Machine-learning estimates for known or invented materials.

With ML-HSE06, we obtain for GeTa(PO4)2 (space group C2/m) an electronic permittivity of 3.28.
With ML-r2SCAN, we obtain for Na6ZrH4PbO12 (space group Fdd2) an electronic permittivity of 2.99.
With ML-r2SCAN, we obtain for BiMnVO5 (space group P-1) an electronic permittivity of 5.00.
With ML-r2SCANh, we obtain for Ag2LaGaS4 (space group I-4) an electronic permittivity of 6.29.
With ML-r2SCAN and r2SCAN+rVV10, we obtain for AgBe2GaS4 (space group I-42m) an electronic permittivity of 5.68.
Calculations on C14H10O6Np (space group C2/m) with ML-r2SCAN and r2SCAN+rVV10 yield an electronic permittivity of 3.20.
Calculations on RaLaGaO4 (space group P2_12_12_1) with ML-HSE06 yield an electronic permittivity of 3.84.
Calculations on Cs14Y2Zn7Se17 (space group Ibam) with ML-r2SCAN yield an electronic permittivity by r2SCAN of 4.23.
Calculations on BaIrTeO6 (space group P312) with ML-r2SCAN and HSE06 yield an electronic permittivity of 3.87.
Calculations on Lu2Cu(SO4)2(PtO3)2 (space group P2/m) with ML-r2SCAN+U and HSE06 yield an electronic permittivity of 3.63.
Calculations on CsGaSi3P4 (space group P2_1/m) with ML-r2SCAN yield an electronic permittivity by r2SCAN of 7.24.
With ML-r2SCAN, we obtain for CsAs4F13 (space group I-4) an electronic permittivity of 2.26.
Calculations on Y2CoMnO6 (space group P2_1/c) with ML-HSE06 yield an electronic permittivity of 5.39.
With ML-r2SCAN, we obtain for ThMnAsPb3O8 (space group Cc) an electronic permittivity of 5.39.
With ML-r2SCAN, we obtain for Li2HfTeO6 (space group P-3m1) an electronic permittivity by r2SCAN of 3.69.
Calculations on LuYCu2O4 (space group R-3m) with ML-r2SCANh yield an electronic permittivity of 4.27.